All results below come from a machine-learned surrogate that estimates what the named method would give; none is a calculation or measurement. Some random noise has been added.

In the ML-predicted r²SCAN+rVV10 description of the In (101)/YAlO3 (100) boundary decorated with 9.6e14 atoms/cm² of Al (remark: this method failed a lab check: a work of adhesion's change between two substrates), the relaxed adhesion energy (work per area to split the interface, minimized over which surface keeps the impurity) is 1.1 J m-2.
The work of separation (relaxed, with the impurity staying on whichever surface gives the lower energy) obtained with ML-predicted r²SCAN+rVV10 for Co-terminated CoSi (111) coated with Mo (110), with a sheet density of 7.0e14 O atoms per cm² at the boundary (remark: this method has passed no lab check, and failed one on pairs that react) is 1.9 J m-2.
In this work, the work of separation (relaxed, with the impurity staying on whichever surface gives the lower energy) for Ta (110) bonded to polar orthorhombic hafnia-type HfO2 (110) with B at a dose of 6.8e14 cm^-2 in between (remark: this method failed a lab check: a work of adhesion's change between two substrates) at the ML-predicted r²SCAN+rVV10 level is about 1.98 J m-2.
Within the ML-predicted r²SCAN+rVV10 approximation, the relaxed film-substrate work of separation for Zn (0001) deposited over 5.1e14 atoms/cm² of B on corundum-type Al2O3 (0001) (remark: this method failed a lab check: a work of adhesion's change between two substrates) takes the value 1.0 J m-2.
Q: What is the ML-predicted r²SCAN+rVV10 work of separation for the interface between Rh (111) and LaScO3 (001) containing Ti at 10.7 atoms per nm² (remark: this method failed a lab check: a work of adhesion's change between two substrates)? A: 2.6 J m-2.
With ML-predicted r2SCAN, the film-substrate work of separation (including relaxation, with the impurity remaining on the surface where it is more stable) for NiAl (110) deposited over 6.4 Al atoms per square nanometre on TiB (210) (remark: not checked against measurements) is 2.44 J m-2.
For the interface between W (110) and MoN (10-11) containing a sheet density of 3.5e14 N atoms per cm² (remark: this method has passed no lab check, and failed one on pairs that react), the relaxed work of adhesion expected from ML-predicted r²SCAN+rVV10 is 4.20 J m-2.
The ML-predicted r²SCAN+rVV10 data give the impurity-modified work of separation for Bi (0001)/Sc-terminated ScB2 (0001) with 1.3e15 Mg atoms per square centimetre between film and substrate (remark: this method has passed no lab check, and failed one on pairs that react) as 1.0 J m-2.
The value we adopt for the ML-predicted r²SCAN+rVV10 relaxed adhesion energy (work per area to split the interface, minimized over which surface keeps the impurity) of the AgMg (110)/GaN (10-10) junction incorporating 8.1 atoms/nm² of S (remark: this method failed its lab check) is 0.8 J m-2.
